Within ML-r2SCAN+rVV10 with HSE06 band edges, R-3m PtCoO2 (0001) on Fm-3m strontium oxide (100), fit 2 (remark: this method failed a lab check) is found to have an n-type Schottky barrier height of 1.6 eV. Within ML-r2SCAN+rVV10, La3CuSnSe7 (space group P63) is found to have a r2SCAN-BTE orientationally averaged lattice thermal conductivity at 300 K in the isotopically pure limit of 1.3 W/m·K. The (101) surface of PdSn2O6 (space group P42/mnm) (from the bulk band edges) was studied in ML-r2SCAN, where its ionization potential (IP) equals 7.4 eV. Within ML-r2SCAN, monoclinic LaY3Pd4 (space group #6) is found to have an enthalpy of formation of -0.9 eV/atom. Within ML-HSE06 with spin–orbit coupling, the junction between InAlP (In content 12.5%) and AlAsSb (Sb content 25%), coherently strained to (001)-oriented In0.4375Ga0.5625As (remark: this method failed a lab check) is found to have a valence band step from AlAs0.75Sb0.25 to In0.125Al0.875P of -0.5 eV. Within ML-r2SCAN+rVV10, a film of Pmmn Cu3Al (100) on Fm-3m sodium selenide (110) (remark: this method failed a lab check) is found to have a W_sep of 0.8 J/m². Within ML-r2SCAN+rVV10, monoclinic UO2(SeO4) (space group #14) is found to have a shear modulus of 19 GPa. Within ML-r2SCAN, Pu3ZrCu8Sn6Au2 (space group P-3) is found to have an enthalpy of formation of -0.3 eV/atom. tetragonal Ca4Y4Sc (space group #139) was studied in ML-r2SCAN, where its unscreened plasma frequency equals 1.7 eV. Within ML-r2SCAN, Pb on CdS(000-1) is found to have an interface energy per unit area of 0.2 J/m². Within ML-r2SCAN+U, YFeO3 (space group Pnma) (remark: without LO-TO splitting) is found to have an ω_max(Γ) of 654 cm⁻¹. TiAl(101) on Ga2O3(010) (β-gallia structure) was studied in ML-r2SCAN+rVV10 (remark: this method failed a lab check), where its W_sep equals 3.0 J/m².